Crystal & Symmetry & System & Functional & Remark & Result \\
\hline
amorphous As24Ge13Si16Te47 & - & - & an ML model of a learned potential & - & density 4.7 g cm⁻³ \\
amorphous Si55Sc30La15 oxynitride with 63% N & - & - & ML-r2SCAN+rVV10 & a learned potential made the glass & ΔE_form -2.1 eV atom⁻¹ \\
PtGe/SiGe (110) metal-semiconductor junction & - & - & ML-DFT-r2SCAN & - & interfacial energy γ 0.5 J m⁻² \\
non-crystalline Lu₂O₃–SiO₂ (53.8 mol% Lu₂O₃, 46.2 mol% SiO₂) & - & - & ML-r2SCAN+rVV10 & a learned potential made the glass & E 106 GPa \\
SrMgPF & P4/nmm & - & ML-DFT-r2SCAN & - & ε∞ 5.1 \\
Ca2Pt3O8 & C2/m & - & ML-r2SCAN, quasi-harmonic to first order & - & r²SCAN orientation-averaged coefficient of linear thermal expansion at room temperature 5 10⁻⁶/K \\
C₈H₁₄ClN₃O₄S & P2₁, #4 & (102̄) surface, from the bulk band edges & ML-r2SCAN+U & - & E_vac − E_VBM 6.1 eV \\
Ga2SSe2 & I41md & - & ML-r2SCAN and r2SCAN+rVV10 & - & ε∞ 5.3 \\
Zn8AgGeRh8 & P-3 & - & ML-DFT-r2SCAN & - & rigidity modulus 73 GPa \\
AlZnMo₄Rh₁₈ & R3m, #160 & - & ML-DFT-r2SCAN & - & unscreened plasma frequency 4.0 eV \\
Y₄TaTe₂S & P2/m, #10 & - & ML-r2SCAN+rVV10 & - & rigidity modulus 43 GPa \\
Ag₆Ti₂O₇ & Aea2, #41 & - & ML-DFT-r2SCAN & - & hole mass 2.5 m0 \\